Within ML-r2SCAN meta-GGA, Mg₅InGa₂(001) surface in I4/mcm, tetragonal is found to have a specific surface energy of 0.67 J m-2. Within ML-r2SCAN+rVV10 with HSE06 band edges, an oxygen-on-selenium substitution (OSe) in bismuth triselenide in I-42m, tetragonal (remark: further charges may be stable) is found to have an acceptor level (-1/0) above Ev of 1.28 eV. Within ML-HSE06 hybrid DFT, Ca₂SnSeO₆ in P2₁/c, monoclinic is found to have an estimated band gap of 3.09 eV. Within ML-r2SCAN+rVV10, K₆Na₆Lu₃Mg₄₅Pd(110) surface in F-43m, cubic is found to have a specific surface energy of 0.65 J m-2. TiIr₃(01-15) surface in R-3m, rhombohedral was studied in ML-r2SCAN meta-GGA, where its WF equals 4.90 eV. AlSb/In0.3125Al0.6875P on GaAs(001) was studied in ML-HSE06 + SOC (remark: this method failed a lab check), where its CBM of In₀.₃₁₂₅Al₀.₆₈₇₅P relative to AlSb equals 0.06 eV. Gd₂BeMnO₆(20-1) surface in C2/m, monoclinic was studied in ML-r2SCAN+U, where its specific surface energy equals 1.42 J m-2. the PtGa₂/Si(111) contact, with W segregation was studied in ML-r2SCAN with HSE06 band edges (remark: this method failed a lab check), where its n-type Schottky barrier height equals 0.67 eV. Within ML-r2SCAN with HSE06 band edges, a tin-on-indium substitution (SnIn) in Cu₂HgIn₂S₅ in Cm, monoclinic (optimal growth conditions for forming the defect) (remark: further charges may be stable) is found to have a defect formation energy at mid-gap of 0.27 eV. SrCa12Co2HgO17 in P1 was studied in ML-r2SCAN meta-GGA, where its rigidity modulus equals 65 GPa. Within ML-r2SCAN meta-GGA, Sc₄SnS₂ in R-3m, rhombohedral is found to have a ΔHf of -1.35 eV per atom. Within ML-r2SCAN meta-GGA, La₈Ga₂CuAu in Amm2, orthorhombic is found to have a plasma frequency of 2.00 eV. pseudobrookite-type Sc₂TiO₅(011) surface (from the bulk band edges) was studied in ML-r2SCAN meta-GGA, where its valence band maximum below the vacuum level equals 6.71 eV. Within ML-r2SCAN meta-GGA, a neutral vacant oxygen site (VO) in praseodymium orthoaluminate in R3c, rhombohedral (O-rich growth conditions) is found to have an energy of formation of 6.88 eV. Within ML-r2SCAN meta-GGA, Al and Fe on each other's sites in MgFeAlTe₄ in P3m1, trigonal (charge: 0) is found to have an energy cost of swapping two nearby atoms of -0.09 eV. Rh(001) on a NaCl(001) substrate was studied in ML-r2SCAN+rVV10 with HSE06 band edges, where its n-type Schottky barrier height equals 2.67 eV. A strontium-on-lanthanum substitution (SrLa) in LaAg₅F₈ in I-4m2, tetragonal was studied in an ML model of the study of a defect (r2SCAN, against HSE06's band edges) (remark: further charges may be stable), where its defect formation energy at mid-gap under the most favorable growth conditions equals 0.04 eV. Within ML-r2SCAN meta-GGA, ErPt2 on InGaP2(001) is found to have an interface energy E_int of 0.22 J m-2. Ti₄As in Pm-3m, cubic was studied in ML-r2SCAN meta-GGA, where its rigidity modulus equals 57 GPa. potassium trifluoronickelate in Pm-3m, cubic was studied in ML-HSE06 hybrid DFT, where its ε∞ equals 2.30. Within ML-r2SCAN+rVV10, K₂Cu₃Se₆ClO₁₇ in P-1, triclinic is found to have a CBM effective mass of 11.6 m_0. A magnesium-on-gallium substitution (MgGa) in Ga₄Sb₃As in P-43m, cubic was studied in ML-HSE06 hybrid DFT (remark: further charges may be stable), where its acceptor level (-1/0) above Ev equals 0.02 eV. The (110) surface of K2Th2Se5 in Cmcm was studied in ML-r2SCAN+rVV10, where its specific surface energy equals 0.47 J m-2. Within ML-r2SCANh, Ba2Ge6O11N2 in Cm is found to have a static relative permittivity of 10.0. Within ML-PBE0, SrCdGa₂O₅ in Pm, monoclinic is found to have a ΔHf of -2.01 eV per atom. Within ML-r2SCAN+rVV10, Pnma MoO3(100) on Fm-3m LaMg3(111) (remark: this method failed a lab check) is found to have a work of separation per unit area of 3.87 J m-2. A lithium-on-magnesium substitution (LiMg) in MgB₂C₂ in Cmce, orthorhombic was studied in ML-HSE06 hybrid DFT (remark: further charges may be stable), where its acceptor level (-1/0) above Ev equals 0.03 eV. Within ML-r2SCAN meta-GGA, NaHf₃N₄ in Cmmm, orthorhombic is found to have a ΔHf of -1.70 eV per atom. Within ML-r2SCAN+rVV10, P-3m1 SrZn2As2(0001) on P21/c Pt5Se4(001) (remark: this method failed a lab check) is found to have a work of separation per unit area of 0.96 J m-2. Within an ML model of the study of a defect (r2SCAN+rVV10, against HSE06's band edges), a fluorine-on-sulfur substitution (FS) in Ag₂S₃ in Fdd2, orthorhombic (remark: further charges may be stable) is found to have a defect formation energy at mid-gap under the most favorable growth conditions of 0.59 eV. Within ML-r2SCAN with hybrid band edges, the 1L-WSe₂/amorphous Zr₀.₉Si₀.₁O₂ interface (remark: a learned potential made the glass; this method failed a lab check) is found to have a CBM of Zr₀.₉Si₀.₁O₂ relative to WSe₂ of 1.08 eV. CeHf₂ZrPb₄O₁₂ in Pna2₁, orthorhombic was studied in ML-r2SCAN meta-GGA, where its rigidity modulus equals 56 GPa.